Surrogate-model predictions for real and hypothetical materials (not calculations)

rhombohedral scandium beryllium aluminum carbide (ScBe$_{3}$AlC$_{3}$) (R3m, rhombohedral) | ML-r2SCAN+rVV10 | predicted bandgap: 0.56 eV
monoclinic actinium lutetium molybdenum oxide (Ac$_{2}$LuMoO$_{6}$) (P2$_{1}$/c, monoclinic) | ML-r2SCAN+U | valence-band hole effective mass: 3.8 m₀